{"compound": "Pt4HfYSi2(113) slab", "space_group": "No. 38", "method": "ML-r2SCAN meta-GGA", "electron work function [eV]": 4.32}
{"compound": "Al2Mo(10-11) slab", "space_group": "No. 180", "method": "ML-RPBE", "DFT-RPBE adsorption energy E_ads of N [eV]": -0.96}